A fitted model's guesses for materials that may not exist (not first-principles results).

According to ML-r2SCAN+rVV10, C11H14OS (P-1, No. 2) has a predicted band gap of 3.28 eV.
At the ML-r2SCAN level, the (101) surface plane of Sr2Ga2Te5 (Pbca, No. 61) (from the bulk band edges) shows an ionization potential of 5.05 eV.
At the ML-r2SCAN level, the (131) surface of HfAl10Cr6FeRu6 (Cmmm) shows a surface energy of 2.16 J/m2.
According to ML-r2SCAN, Na3Sr2Ca3V3SbO14 (P-1) has a mean linear thermal expansion at 300 K of 12.1 ppm/K.
According to ML-r2SCAN, a neutral Fe vacancy in TiWFe4Al2 (P4/mmm) (Fe-rich) has a formation energy of 1.64 eV.
According to ML-r2SCAN+rVV10, C12H12Cl2HgAs2O2 (P-1) (remark: without LO-TO splitting) has a highest zone-center phonon of 3190 cm-1.
According to ML-r2SCAN+rVV10, TiAl(101) on LiGaO2(100) (β-NaFeO2 structure) (remark: this method failed a lab check) has a work of separation of 2.52 J/m².
According to ML-HSE06, Zn on the La site (Zn(La)) in lanthanum niobate (I4_1/a, No. 88) (remark: further charges may be stable) has a transition level above valence band (0/-1) of 0.75 eV.